# Surrogate-model predictions for known or invented materials (not simulated directly)

amorphous Hf82Zn18 oxide; ML-r2SCAN+rVV10 (remark: a learned potential made the glass); avg. bond length 2.096 angstrom